Estimates, from a fitted model

For each compound: ML-estimated E_g [eV]; ML-estimated melting point T_m [kelvins]; ML-estimated bulk modulus [GPa]; ML-estimated heat of formation [eV per atom]; ML-estimated Debye temperature [kelvin]
LiBe2BO3F2 (R32) | 8.89 1212 62 -3.09 650
Mg₀.₄Zn₀.₆O | 4.17 2126 130 -2.32 490
RbH₂(ClO₃)₃ | 7.87 375 15.4 -0.50 230
TaCo₀.₀₂Cu₂.₉₈Se₄ | 2.35 1310 39.1 -0.56 220
Cd₀.₀₇In₀.₉₅Te₀.₀₅As₀.₉₃ | 0.54 1095 58 -0.27 230
Sr₃.₉₉Eu₀.₀₁B₁₄O₂₅ | 9.96 1435 157 -2.97 810
CuSbPbS₁.₈Se₁.₂ | 1.04 854 36.3 -0.37 200
ErGa₃S₆ | 2.82 1358 53 -1.29 290